Machine-learning estimates, not calculations

ML-r²SCAN+rVV10 gives a tetragonal ZnCN2 (110)/tetragonal CuGaS2 (101) stack a work of separation per unit area of 1.31 J m⁻². ML-r²SCAN+rVV10 gives a thortveitite-type In2Si2O7 (110)/trigonal AgScSe2 (10-10) stack a work of separation per unit area of 1.09 J m⁻². ML-r²SCAN+rVV10 gives an orthorhombic Ti6Ge5 (011)/hexagonal Dy (0001) stack a work of separation per unit area of 2.71 J m⁻². ML-r²SCAN+rVV10 gives I4/mcm Zr2Si(001) on P63/mmc AuSn(10-11) a work of separation per unit area of 3.2 J m⁻². ML-r²SCAN+rVV10 predicts that a β-Ta2N (10-10)/fluorite CaF2 (110) stack (remark: this method failed a lab check: work of separation) has a work of separation per unit area of 1.2 J m⁻². ML-r²SCAN+rVV10 gives C2/c Pd5B2(201) on I41/amd YSi2(101) a work of separation per unit area of 3.39 J m⁻². ML-r²SCAN+rVV10 predicts that a monoclinic Ni3Sn4 (100)/cubic La (100) stack has a work of separation per unit area of 2.89 J m⁻². ML-r²SCAN+rVV10 gives Fm-3m K2O(110) on F-43m CdTe(100) a work of separation per unit area of 0.81 J m⁻². ML-r²SCAN+rVV10 gives In(101) on Pb-ended PbTiO3(100) (tetragonal perovskite structure) (remark: this method failed a lab check: a work of adhesion's change between two substrates) an interface separation energy of 0.49 J m⁻². ML-r²SCAN+rVV10 predicts that C2/m Ni3Sn4(001) on R-3m Bi4Se3(0001) has a work of separation per unit area of 0.85 J m⁻². ML-r²SCAN+rVV10 predicts that I41/amd YSi2(103) on Cmcm TlI(001) (remark: this method failed a lab check: work of separation) has a work of separation per unit area of 0.42 J m⁻². ML-r²SCAN+rVV10 predicts that a monoclinic AlNbO4 (20-1)/cubic MgSe (100) stack has a work of separation per unit area of 0.75 J m⁻². ML-r²SCAN+rVV10 predicts that I41md TaAs(103) on Fm-3m Ag(100) has a work of separation per unit area of 1.67 J m⁻². ML-r²SCAN+rVV10 predicts that an orthorhombic PdGe (011)/tetragonal MoSi2 (101) stack has a work of separation per unit area of 2.27 J m⁻². ML-r²SCAN+rVV10 predicts that P63mc Ru7B3(10-10) on Pna21 BeSiN2(010) (remark: this method failed a lab check: work of separation) has a work of separation per unit area of 2.8 J m⁻². ML-r²SCAN+rVV10 predicts that V-ended V3Si (111) (A15 type) with a Ba (110) overlayer (remark: this method has passed no lab check, and failed one on pairs that react) has an interface separation energy of 1.75 J m⁻². ML-r²SCAN+rVV10 gives P42/mnm TiO2(110) on R-3 YI3(0001) a work of separation per unit area of 0.24 J m⁻². ML-r²SCAN+rVV10 predicts that a cubic Nb3Pt (111)/tetragonal Mn2Au (110) stack has a work of separation per unit area of 3.25 J m⁻². ML-r²SCAN+rVV10 predicts that a fcc Rh (111)/tetragonal TaAs (001) stack has a work of separation per unit area of 5.89 J m⁻². ML-r²SCAN+rVV10 gives Fd-3m CoAl2O4(100) on Pa-3 RuSe2(100) a work of separation per unit area of 1.66 J m⁻². ML-r²SCAN+rVV10 gives a fluorite-type NiSi2 (111)/fcc Ag (111) stack a work of separation per unit area of 2.02 J m⁻². ML-r²SCAN+rVV10 gives a cubic ScNiBi (110)/chalcopyrite ZnSnSb2 (110) stack a work of separation per unit area of 1.88 J m⁻². ML-r²SCAN+rVV10 gives a hexagonal MnAs (10-10)/hexagonal TaB2 (10-11) stack a work of separation per unit area of 1.61 J m⁻². ML-r²SCAN+rVV10 predicts that a L12 HfIr3 (100)/cubic PbS (100) stack (remark: this method failed a lab check: work of separation) has a work of separation per unit area of 2.3 J m⁻².